Values estimated by a neural network for real and hypothetical materials (not calculations)

With ML-r²SCAN+rVV10, we obtain for PtTeS4 in C2/m a hole effective mass m_p* of 0.67 m0.